To the reader: each result here is what a machine-learned model estimates the named functional would give, not a calculation or measurement. Some random noise has been added.

When a pair of adjacent defects in WSe2 monolayer comprising the Si_Se substitutional defect and substitutional boron on the W site is treated with estimated HSE06 hybrid DFT, the pairing energy (isolated neutral defects minus neutral pair, positive if bound) is 2.0 eV.
This section concerns the Ag_Mo substitutional defect and the bismuth-on-Mo substitution in adjacent positions in the MoSe2 monolayer lattice, whose binding energy (drop in energy from two distant neutral defects to one neutral pair) in estimated HSE06 hybrid DFT is 1.2 eV.
The predicted binding energy (positive if they attract) (between neutral defects) for the La-Cl pair (La(W)–Cl(Se)) in 2H-WSe2 (P6_3/mmc), using estimated HSE06 hybrid DFT, is about 2.0 eV.
The estimated HSE06 hybrid DFT association energy for neutral pair from neutral constituents (positive = bound) for the complex formed by an oxygen-for-arsenic substitution and a silicon-for-arsenic substitution in CuAu-I ordered In0.5Ga0.5As (ordered alloy) is 0.58 eV.
Estimated HSE06 hybrid DFT | a complex of fluorine substituting for Se and an added fluorine atom on top of the layer at nearest-neighbour separation in WSe2 monolayer | neutral-pair binding energy (positive when the pair is more stable than its separate neutral parts) | 2.6 eV
Applied to interstitial F next to interstitial Ti in hexagonal La2O3 (P-3m1), estimated HSE06 hybrid DFT gives the binding energy (positive if they attract) (between neutral defects) as about 4.13 eV.
Going by estimated HSE06 hybrid DFT, the binding energy of the complex (neutral pair from neutral constituents, isolated defects minus complex) for an Ag interstitial defect next to a Be substitutional on W in 2H-WSe₂ should be 1.8 eV.
The estimated HSE06 hybrid DFT data give the binding energy (positive if they attract) (between neutral defects) for Ge on B's site next to interstitial Cr in cubic BAs (F-43m) as about -0.1 eV.
Estimated HSE06 hybrid DFT puts the binding energy (positive if they attract) (between neutral defects) for a complex of Zn at an interstitial site and a N substitutional on P in 3C-gallium phosphide at 0.7 eV.
At the estimated HSE06 hybrid DFT level, the E_b (isolated defects minus complex) for neutral pair from neutral constituents for interstitial Cl next to interstitial Zn in 2H-WSe2 (P63/mmc) is 1.2 eV.
Entry for the Cuᵢ–S_O pair in baddeleyite (ZrO₂): estimated HSE06 hybrid DFT binding energy of the complex (neutral pair from neutral constituents, isolated defects minus complex) = about 0.7 eV.
Our estimated HSE06 hybrid DFT estimate of the binding energy (positive if they attract) (between neutral defects) for Cd_La-N_i in A-La2O3 is 0.9 eV.
The binding energy of the complex (isolated defects minus complex) for neutral pair from neutral constituents for a complex of Te substituting for O and a Pt interstitial in A-La2O3, according to estimated HSE06 hybrid DFT, is 0.3 eV.
The value we adopt for the estimated HSE06 hybrid DFT binding energy (positive if they attract) (between neutral defects) of a Se–Cr defect pair (Se_O–Cr_Zn) in B4 zinc monoxide is -0.1 eV.
Note on Br on O's site next to interstitial S in theta-Al2O3 (C2/m): E_bind (positive means attraction) for neutral pair from neutral constituents with estimated HSE06 hybrid DFT is about 2.2 eV.
In estimated HSE06 hybrid DFT, the binding energy E_b for neutral pair from neutral constituents (energy released on pairing) associated with Bi_N-N_i in zinc-blende boron nitride is about 1.9 eV.
The table lists the estimated HSE06 hybrid DFT binding energy (positive if they attract) (between neutral defects) for a N monovacancy next to B-site Li in BN (F-43m) as about 5.0 eV.
Here the binding energy Eb (positive means attraction) for neutral defects for a defect pair of a zirconium substitutional on gallium and an oxygen substitutional on nitrogen in alpha-GaN is given by estimated HSE06 hybrid DFT as 0.9 eV.
